compound & space group & case & functional & remark & result \\
\hline
ordered AlSb0.75As0.25 & P-43m & Co_Al center & ML-HSE06 & further charges may be stable & transition level above valence band (0/-1) 0.09 eV \\
Al4PbGe3Sb4O24 & Pmm2 & - & ML-r2SCAN & - & bulk modulus 222 GPa \\
CoGa12Ti6La2Ba3 & P-6m2 & - & ML-r2SCAN & - & bulk modulus 68 GPa \\
Al2BeGeAs4 (001) & I-42m & - & ML-r2SCAN & - & ionization energy 5.29 eV \\
Sn4S & P2/c & - & ML-r2SCAN & - & plasma frequency 2.41 eV \\
tetragonal CaGeN2 (101)/rhombohedral GeTe (11-20) interface & - & - & ML-r²SCAN+rVV10 with HSE06 band edges & - & valence offset (film less substrate) -1.42 eV \\
Pt3PdSb8 & R-3 & - & ML-r2SCAN & - & phonon-limited resistivity at 300 K 31.3 μΩ cm \\
a-SiO2/a-HfO2 (oxide layer: 75% P + 25% Ga) & - & - & ML-r2SCAN & a learned potential made the glass; this method failed a lab check; the HfO2 is largely crystalline & threshold shift -0.298 V \\
KNbxSb1−xO3 (x = 0.5)/PbHfxTi1−xO3 (x = 0.75) interface on a (001) Ba0.5Pb0.5TiO3 substrate & - & - & an ML model of a dielectric-dependent hybrid + SOC & this method failed a lab check & electron barrier from the first layer into the second -0.19 eV \\
Cu host with Tl solute at T = 500 K & - & - & ML-r2SCAN & - & free energy of segregation to grain boundaries -0.75 eV \\
CsTi2SbO6 & P-3 & neutral Cs vacancy, Cs-rich & ML-r2SCAN & - & defect formation energy 4.63 eV \\
Mn2LaGe2 (104) & I4/mmm & - & ML-r2SCAN & - & surface energy 1.12 J/m2 \\
ordered In0.5Al0.5N & Pna21 & neutral Va_N center, under nitrogen-rich conditions & ML-r2SCAN & - & defect formation energy 3.14 eV \\
monoclinic BiBa2SbO6 & - & N_O center & ML-DD-RSH-CAM & further charges may be stable & transition level above valence band (0/-1) 1.05 eV \\
Si1−xGex (x = 0.75)/Si1−xGex (x = 0.25) interface on a (001) Sn substrate & - & - & ML-HSE06 + SOC & this method failed a lab check & electron barrier from the first layer into the second -0.35 eV \\
amorphous germanium-silicon-tellurium (7 at.% Ge, 4 at.% Si and 89 at.% Te) & - & - & ML-r²SCAN+rVV10 & a learned potential made the glass & formation energy 0.10 eV/atom \\
Ni3As3POs & Pmmm & - & ML-r2SCAN & - & shear modulus 72 GPa \\
TaS2/ML BiOBr & - & - & ML-r²SCAN+rVV10 with HSE06 band edges & this method failed a lab check & electron barrier 1.23 eV \\
InxAl1−xAs (x = 0.8125)/In0.1875Al0.8125As0.1875Sb0.8125 interface on a (001) GaSb substrate & - & - & ML-HSE06 + SOC & this method failed a lab check & hole barrier from the first layer into the second -0.24 eV \\
GaFe6Ge (10-10) & P-6m2 & - & ML-r2SCAN & - & surface energy 1.61 J/m2 \\
monoclinic As2Te3 (201)/tetragonal ZrO2 (100) interface & - & - & ML-r²SCAN+rVV10 with HSE06 band edges & - & valence offset (film less substrate) 2.19 eV \\
HgZnSe2 & P3m1 & - & ML-r²SCAN and r²SCAN+rVV10 & - & static permittivity 15.4 \\
Ba3Zr2S7 & P42/mnm & - & ML-r²SCAN+rVV10 & - & bulk modulus 65 GPa \\
SrKAs & P4/nmm & - & ML-r²SCAN+rVV10 & - & energy of formation -0.95 eV/atom \\
NbMgSrBaO6 & F-43m & - & ML-HSE06 & - & predicted band gap 0.00 eV \\
InxGa1−xAs (x = 0.25)/In0.1875Al0.4375Ga0.375P interface on a (001) GaAs substrate & - & - & ML-HSE06 + SOC & this method failed a lab check & electron barrier from the first layer into the second 0.28 eV \\
Zn5Co6Zr (130) & Cmmm & - & ML-r2SCAN & - & work function 4.20 eV \\
cubic promethium oxide & - & - & ML-r2SCAN & - & static permittivity 13.7 \\
PdFeBiSe3 & P212121 & Se_i center, growth conditions giving the lowest defect formation energy & ML-r²SCAN with HSE06 band edges & further charges may be stable & formation energy with Fermi level in mid gap 1.64 eV \\
lithium niobite (LiNbO2) & P63/mmc & - & ML-r²SCANh & - & static permittivity 14.4 \\
Au host with Pb solute at T = 850 K & - & - & ML-r2SCAN & - & free energy of segregation to grain boundaries -0.44 eV \\
SbTe & P-3m1 & (0001) surface & ML-r²SCAN+rVV10 & - & work function 4.43 eV \\